- LaAgAuSn in #216: ML-r2SCAN bulk modulus B$_0$ 80 GPa
- crystalline TiW on amorphous ZrO2 with 4.5 O/nm² between them: ML-r2SCAN (remark: a learned potential made the glass; this method failed a lab check) metal gate effective work function 3.84 eV